Neural-network predictions for known or invented materials (not first-principles results)

With ML-r2SCAN+rVV10 with HSE06 band edges, we obtain for Ba_K in NaKTe (space group Pnma) (remark: further charges may be stable) an E_CBM - E(+1/0) of 0.04 eV. With ML-HSE06, we obtain for Dy on Ca's site in CaMg2As2 (space group P-3m1) (remark: further charges may be stable; 4f levels left out) an E_CBM - E(+1/0) of 0.07 eV. With ML-DD-RSH-CAM, we obtain for As on Si's site in KBaYSi2O7 (space group P21/c) (remark: further charges may be stable) an E_CBM - E(+1/0) of 3.39 eV. Calculations on Cu on In's site in Na2In2Te3Se (space group C2) with ML-r2SCAN+rVV10 with HSE06 band edges (remark: further charges may be stable) yield an E_CBM - E(+1/0) of 1.92 eV. Calculations on Mg_Ca in cotunnite-type CaF₂ with ML-HSE06 (remark: further charges may be stable) yield an E_CBM - E(+1/0) of 7.66 eV. With ML-HSE06, we obtain for La_Hg in HgCuAgGeS₄ (space group I4̄) (remark: further charges may be stable) an E_CBM - E(+1/0) of 0.00 eV. Calculations on interstitial H in In4As3P (space group P-43m) with ML-HSE06 (remark: further charges may be stable) yield an E_CBM - E(+1/0) of 0.00 eV. With ML-r2SCAN with HSE06 band edges, we obtain for Zr_Sc in BiScB₂O₆ (space group R3̄) (remark: further charges may be stable) an E_CBM - E(+1/0) of 0.99 eV. Calculations on S_Ge in Be₂GeS₄ (space group I4̄2m) with ML-DD-RSH-CAM (remark: further charges may be stable) yield an E_CBM - E(+1/0) of 2.49 eV. Calculations on F on O's site in K2CdO2 (space group Pbcn) with ML-r2SCAN with HSE06 band edges (remark: further charges may be stable) yield an E_CBM - E(+1/0) of 0.10 eV. Calculations on Sn on As's site in B6As (space group R-3m) with ML-r2SCAN with HSE06 band edges (remark: further charges may be stable) yield an E_CBM - E(+1/0) of 3.02 eV. Calculations on Sr on Ag's site in Ag2Al2TeSe3 (space group C2) with ML-HSE06 (remark: further charges may be stable) yield an E_CBM - E(+1/0) of 0.03 eV. Calculations on Be on P's site in BeGeP2 (space group P-4m2) with ML-r2SCAN with HSE06 band edges (remark: further charges may be stable) yield an E_CBM - E(+1/0) of 0.93 eV. Calculations on Nb_Ra in SnY₄Ra₃Ge₂O₁₄ (space group R3̄) with ML-HSE06 (remark: further charges may be stable) yield an E_CBM - E(+1/0) of 1.51 eV. With ML-HSE06, we obtain for Si_N in Si₃N₄ (space group Fd3̄m) (remark: further charges may be stable) an E_CBM - E(+1/0) of 1.63 eV. Calculations on S_P in AlSr₃P₃ (space group Cmce) with ML-r2SCAN+rVV10 with HSE06 band edges (remark: further charges may be stable) yield an E_CBM - E(+1/0) of 0.03 eV.